crystal	space group	system	functional	remark	result
Ag2PdSnF8	P-1	-	ML-HSE06	-	electronic contribution to the dielectric constant 2.61
Co4 Si7 Ta4(10-12)	P-3m1	-	an ML model of the study of adsorption in HSE06+D4 (starting from r2SCAN+rVV10's structures)	-	adsorption energy E<sub>ads</sub> of CO calculated using HSE06 with the D4 dispersion correction -2.45 eV
CuInO2	P63/mmc	Cl on O's site	ML-r2SCAN with HSE06 band edges	further charges may be stable	(0/+) level relative to the valence band maximum 1.56 eV
Bi1 K1 O4 Ti1	Imma	-	ML-r2SCAN+U	without LO-TO splitting	highest Γ-point phonon frequency 724 1/cm
CuZn(110) on TeO2(100) (paratellurite structure)	-	-	ML-r2SCAN+rVV10 with HSE06 band edges	-	Schottky barrier height for electrons 1.75 eV
MgTiO3	R-3	-	ML-PBE0	-	estimated band gap E<sub>g</sub> 6.22 eV
Mo<sub>3</sub>Cd on an a-ZrO<sub>2</sub> substrate	-	-	ML-r2SCAN	a learned potential made the glass; this method failed a lab check	metal gate effective work function 3.95 eV
Sr6HfO8	Fm-3m	Nb on Hf's site	ML-HSE06	further charges may be stable	(0/+) level relative to the valence band maximum 4.28 eV